Machine-learning estimates, not calculations

ML-estimated HSE06 run on wurtzite aluminum nitride, silicon-manganese pair (Si_Al–Mn_Al) (remark: shallow levels aren't counted) finished: charge-state transition level (+/0) referenced to the VBM = 1.76 eV
ML-predicted HSE06 run on LaAlO3 (R-3c), As migration by the interstitial mechanism, rhombohedral, charge +5 finished: migration barrier = 2.73 eV
estimated HSE06 run on low quartz (silicon dioxide), beryllium-phosphorus pair (Be_i–P_Si) (remark: shallow levels aren't counted) finished: charge-state transition level (3+/+) referenced to the VBM = 2.76 eV
surrogate HSE06 run on wurtzite zinc(II) oxide, zinc-phosphorus pair (Zn_i–P_Zn) finished: pairing energy (P_Zn (q = +1) + Zn_i (q = +2) → (P_Zn-Zn_i) (q = +3), > 0 is attractive) = -0.42 eV
ML-predicted HSE06 run on zinc blende gallium(III) arsenide, copper-aluminum pair (Cu_Ga–Al_Ga) (remark: shallow levels aren't counted) finished: charge-state transition level (-/2-) referenced to the VBM = 0.51 eV
estimated r2SCAN run on fluorite-type nickel disilicide (Fm-3m), diffusion of nickel-site lanthanum via nickel vacancies finished: migration barrier = 3.7 eV
ML-predicted HSE06 run on bixbyite indium sesquioxide, fluorine-rhenium pair (F_i–Re_In) finished: pairing energy (Re_In (q = +3) + F_i (q = -1) → (Re_In-F_i) (q = +2), > 0 is attractive) = 1.12 eV
ML-HSE06 run on ferroelectric orthorhombic hafnium dioxide, lithium-barium pair (Li_i–Ba_Hf) (remark: shallow levels aren't counted) finished: charge-state transition level (-/3-) referenced to the VBM = 5.66 eV
ML-r2SCAN run on BN (F-43m), Nb migration by the interstitial mechanism, zinc-blende, charge +1 finished: migration barrier = 2.18 eV
surrogate HSE06 run on 4H-silicon carbide, cobalt-antimony pair (Co_i–Sb_C) finished: pairing energy (Sb_C (q = +1) + Co_i (q = +1) → (Sb_C-Co_i) (q = +2), > 0 is attractive) = -0.33 eV
surrogate r2SCAN run on wurtzite gallium(III) nitride (P63mc), diffusion of nitrogen-site phosphorus via nitrogen vacancies, +3 charge state finished: migration barrier = 3.09 eV
ML-estimated r2SCAN run on monoclinic zirconium oxide (P21/c), Si_i diffusion, neutral finished: migration barrier = 2.38 eV